These calculated values have been blurred a little, so none is exact

Compound	Space group	Case	Functional	Remark	Result
m-ZrO2	-	defect pair of yttrium replacing zirconium and yttrium replacing zirconium	approximate HSE06	-	binding energy of the complex for (Y_Zr-Y_Zr)²⁻ formed from Y_Zr⁻ + Y_Zr⁻ (energy released on pairing) 0.06 eV
β-Ga2O3	C2/m	In on Ga's site next to Zn on Ga's site	approximate HSE06	-	binding energy of the complex for neutral pair from neutral constituents (energy released on pairing) -0.24 eV
zinc-blende InP	F-43m	Cd on In's site next to a vacancy of In	approximate HSE06	Cd_In–v_In can rearrange into a lower defect; v_In can rearrange into a lower defect	binding energy of the complex for (Cd_In-Vac_In)³⁻ formed from Cd_In⁻ + Vac_In²⁻ (energy released on pairing) -0.27 eV
wurtzite GaN	-	germanium diffusing interstitially, charge state +2	approximate HSE06	-	migration energy for two-dimensional diffusion in the (0 0 1) plane 1.6 eV
monoclinic HfO2	-	defect pair of niobium replacing hafnium and carbon replacing oxygen	approximate HSE06	-	trap level Et − Ev (−/2+) 2.32 eV
wurtzite AlN	P63mc	C on N's site next to a vacancy of N	approximate HSE06	-	trap level Et − Ev (2+/3+) 0.11 eV
sapphire (Al2O3)	-	defect pair of an aluminum vacancy defect and calcium replacing aluminum	approximate HSE06	Ca_Al–v_Al(+3) can rearrange into a lower defect; the host may rearrange around Ca_Al–v_Al(+3); Ca_Al–v_Al can rearrange into a lower defect; v_Al(+2) can rearrange into a lower defect; the host may rearrange around v_Al(+2); v_Al can rearrange into a lower defect	binding energy of the complex for (Ca_Al-Vac_Al)³⁺ formed from Ca_Al⁺ + Vac_Al²⁺ (energy released on pairing) 0.81 eV
Hf1 O4 Zr1	#7	defect pair of yttrium replacing zirconium and titanium replacing hafnium, ordered mixed crystal	approximate HSE06	the host may rearrange around Ti_Hf–Y_Zr(+1)	binding energy of the complex for (Ti_Hf-Y_Zr)⁺ formed from Ti_Hf⁺ + Y_Zr⁰ (energy released on pairing) 0.2 eV